Values estimated by a neural network for possibly hypothetical materials:

rhombohedral cadmium metagermanate [#167], oxygen vacancy
functional: ML-r2SCAN with HSE06 band edges
remark: further charges may be stable
E(+1/0) - E_VBM: 2.69 eV

tetragonal MgThN2 [#141], nitrogen vacancy
functional: ML-DD-RSH-CAM
remark: further charges may be stable
E(+1/0) - E_VBM: 2.32 eV

monoclinic rubidium metaphosphate [#14], interstitial rubidium
functional: ML-HSE06
remark: further charges may be stable
E(+1/0) - E_VBM: 6.18 eV

monoclinic niobium trisulfide [#14], nitrogen incorporated on the sulfur sublattice
functional: ML-HSE06
remark: further charges may be stable
E(+1/0) - E_VBM: 0.38 eV

triclinic Ag2CdZn3Ga2S8 [#1], hafnium incorporated on the zinc sublattice
functional: ML-HSE06
remark: further charges may be stable
E(+1/0) - E_VBM: 2.38 eV

rhombohedral Ca8MgNi3Mo4O24 [#146], calcium antisite on the magnesium site
functional: ML-r2SCAN with HSE06 band edges
remark: further charges may be stable
E(+1/0) - E_VBM: 0.79 eV

tetragonal BaGaAlTe4 [#125], strontium incorporated on the barium sublattice
functional: ML-HSE06
remark: further charges may be stable
E(+1/0) - E_VBM: 0.01 eV

InN [P63mc], N vacancy
functional: ML-HSE06
remark: further charges may be stable
E(+1/0) - E_VBM: 0.63 eV

Ba2ZnN2 [I4/mmm], P on N's site
functional: ML-HSE06
remark: further charges may be stable
E(+1/0) - E_VBM: 0.26 eV

monoclinic lutetium tantalate [#13], tantalum antisite on the lutetium site
functional: ML-DD-RSH-CAM
remark: further charges may be stable
E(+1/0) - E_VBM: 5.65 eV

orthorhombic C8H6BrNS [#19], nitrogen vacancy
functional: ML-HSE06
remark: further charges may be stable
E(+1/0) - E_VBM: 0.54 eV

monoclinic ZnSiAsP [#9], aluminum incorporated on the zinc sublattice
functional: ML-HSE06
remark: further charges may be stable
E(+1/0) - E_VBM: 1.79 eV

orthorhombic La3InS6 [#18], sulfur vacancy
functional: ML-DD-RSH-CAM
remark: further charges may be stable
E(+1/0) - E_VBM: 1.92 eV

monoclinic ZnAl2F8 [#14], aluminum antisite on the zinc site
functional: ML-r2SCAN with HSE06 band edges
remark: further charges may be stable
E(+1/0) - E_VBM: 7.32 eV

monoclinic Mg2Si2AsP3 [#5], phosphorus vacancy
functional: ML-DD-RSH-CAM
remark: further charges may be stable
E(+1/0) - E_VBM: 1.11 eV

Ba3HfF10 [Cmcm], S on F's site
functional: ML-r2SCAN with HSE06 band edges
remark: further charges may be stable
E(+1/0) - E_VBM: 3.64 eV